Surrogate-model predictions

Pnma TiB(101)/Fm$\bar{3}$m Co$_{2}$FeAl(110) / surrogate r2SCAN+rVV10 / ideal work of separation: 4.04 J m⁻²
P6$_{3}$/mmc Zr$_{2}$InN(0001)/P6$_{3}$/mmc SrIn$_{2}$P$_{2}$(0001) / surrogate r2SCAN+rVV10 (remark: this method failed a lab check: work of separation) / ideal work of separation: 2.67 J m⁻²
Y(0001) on NiGe(111) (MnP structure) / surrogate r2SCAN+rVV10 (remark: this method has passed no lab check, and failed one on pairs that react) / ideal work of separation: 3.14 J m⁻²
I-42d ZnSnAs2(110) on Pnma LaLuO3(001) / surrogate r2SCAN+rVV10 / ideal work of separation: 1.3 J m⁻²
Pnma MoGe$_{2}$(100)/I$\bar{4}$2m Zr$_{3}$GeO$_{8}$(001) / surrogate r2SCAN+rVV10 (remark: this method failed a lab check: work of separation) / ideal work of separation: 0.99 J m⁻²
P6$_{3}$/m Nb$_{3}$S$_{4}$(10$\bar{1}$0)/Pm$\bar{3}$m LaZn(110) / surrogate r2SCAN+rVV10 / ideal work of separation: 1.86 J m⁻²
P63/mmc Ti2AlC(0001) on I4/mmm Ba2ZnN2(001) / surrogate r2SCAN+rVV10 (remark: this method failed a lab check: work of separation) / ideal work of separation: 1.06 J m⁻²
P6/mmm NdGa$_{2}$(0001)/C2/m AlNbO$_{4}$(20$\bar{1}$) / surrogate r2SCAN+rVV10 (remark: this method failed a lab check: work of separation) / ideal work of separation: 1.77 J m⁻²
P4/mmm K₂PtCl₄(100) grown on Cmc2₁ Cs₂Se₃(110) / surrogate r2SCAN+rVV10 / ideal work of separation: 0.38 J m⁻²
R$\bar{3}$ Pd$_{20}$Te$_{7}$(01$\bar{1}$2)/P4/nmm PrOBr(001) / surrogate r2SCAN+rVV10 (remark: this method failed a lab check: work of separation) / ideal work of separation: 0.38 J m⁻²
P6$_{3}$mc AlN(11$\bar{2}$0)/Cmc2$_{1}$ Si$_{2}$N$_{2}$O(110) / surrogate r2SCAN+rVV10 / ideal work of separation: 3.61 J m⁻²
Pnma Ru2Si(001) on P-4m2 Ga2AsP(001) [zincblende (100)] / surrogate r2SCAN+rVV10 (remark: this method failed a lab check: work of separation) / ideal work of separation: 2.25 J m⁻²
Fm$\bar{3}$m Co$_{2}$FeSi(111)/R$\bar{3}$m NaErS$_{2}$(0001) / surrogate r2SCAN+rVV10 (remark: this method failed a lab check: work of separation) / ideal work of separation: 0.94 J m⁻²
Pmmn Cu$_{3}$Ge(100)/R$\bar{3}$m TlSbTe$_{2}$(0001) / surrogate r2SCAN+rVV10 (remark: this method failed a lab check: work of separation) / ideal work of separation: 0.62 J m⁻²
Tl(0001) on N-ended TaN(0001) (tungsten carbide structure) / surrogate r2SCAN+rVV10 (remark: this method has passed no lab check, and failed one on pairs that react) / ideal work of separation: 1.61 J m⁻²
Sc(0001)/BN(110) (zinc blende structure) interface / surrogate r2SCAN+rVV10 (remark: this method failed its lab check) / ideal work of separation: 2.6 J m⁻²